Properties predicted by machine learning for known or invented materials (not simulated directly):

We ran ML-HSE on Nb9O21(SbO4) (space group C2) and found that its estimated band gap is 3.57 eV.